Machine-learning estimates, not calculations

When Lu on Zr's site next to Sc on Zr's site in monoclinic ZrO2 in P21/c is calculated with ML-predicted HSE06 hybrid DFT, the binding energy (positive if they attract) (Lu_Zr(-1) + Sc_Zr(-1) → Lu_Zr–Sc_Zr(-2)) is -0.15 eV.
When Ti on Si's site next to Ti on Si's site in 4H-SiC in P63mc is calculated with surrogate HSE06 hybrid DFT, the binding energy (positive if they attract) (Ti_Si(-1) + Ti_Si(0) → Ti_Si–Ti_Si(-1)) is 0.28 eV.
We ran ML-estimated HSE06 hybrid DFT on the $\mathrm{Y_{Ga}}$-$\mathrm{Li_{i}}$ associate in hexagonal GaN and found that its binding energy (positive if they attract) (between neutral defects) is 0.11 eV.
We ran ML-predicted HSE06 hybrid DFT on the $\mathrm{Li_{Hf}}$-$\mathrm{Li_{i}}$ associate in m-HfO$_2$ and found that its binding energy (positive if they attract) (Li_Hf(-3) + Li_i(+1) → Li_Hf–Li_i(-2)) is 1.87 eV.